Estimates, from a fitted model

ML-estimated unit-cell parameter a [Angstrom]
Er₀.₀₅O₈TbV₂Y₀.₉₅ [I4₁/amd, no. 141] is 7.2
Cu₃Bi [Fm3̄m, no. 225] is 6.6
NaZnBP₂O₁₁ [P6₁, no. 169] is 9.0
Pb₃Mg₂Pd₁₃ [R3̄m, no. 166] is 4.41
BaNa2V2ZnO8 [P-3m1] is 5.57
TaGeAs [P4/nmm, no. 129] is 3.53
Re₀.₆Ni₀.₄ [P6₃/mmc, no. 194] is 3.08
Ca4Ag3Zn2As5 [P63/mmc] is 4.31
Nb₀.₉₃Rh₀.₀₇ [Im3̄m, no. 229] is 4.55
NdMn4Ga8 [I4/mmm] is 7.9
GdW₂ [Fd3̄m, no. 227] is 7.8
CaCo₃Ru₄O₁₂ [Im3̄, no. 204] is 7.6
La₃Bi₀.₉Sb₀.₁I₃ [I4₁32, no. 214] is 13.1
Se₀.₉₈S₀.₀₂ [P3₁21, no. 152] is 4.92
BaCd₂Cl₆ [I4/mmm, no. 139] is 6.4
EuNiY [I41md] is 8.0